{"compound": "PbInIO6", "space_group": "P312", "method": "ML-r2SCAN", "specific heat cv at 298 K [kJ/(kg K)]": 0.317}
{"compound": "Ag3(BF4)Te", "space_group": "Fmmm", "method": "ML-r²SCAN, of the electrons alone, at long wavelengths", "optical anisotropy Δn": 0.255}
{"compound": "C12H12CoS", "space_group": "C2, #5", "method": "ML-r2SCAN", "r²SCAN bandgap excluding SOC [eV]": 1.23}
{"compound": "AgCa2GaN", "space_group": "P21/m, #11", "method": "ML-r²SCAN+rVV10", "elastic tensor component C33 [GPa]": 98}
{"compound": "CaO5Si2", "space_group": "Pbam, #55", "method": "ML-r²SCAN with independent particles and HSE06's gap", "Abbe no.": 85}
{"compound": "BaCa2ZnS4", "space_group": "Cmcm", "method": "ML-r2SCAN", "formation enthalpy with spin-orbit coupling [eV/atom]": -2.07}
{"compound": "Au2CaSn2", "space_group": "I4/mmm, #139", "method": "ML-r2SCAN", "mass density [g cm⁻³]": 9.07}
{"compound": "Sr3MgNb2O9", "space_group": "P21/c", "method": "ML-r²SCAN with spin–orbit coupling", "spin-splitting parameter α of the conduction band [eV Å]": 0.0000}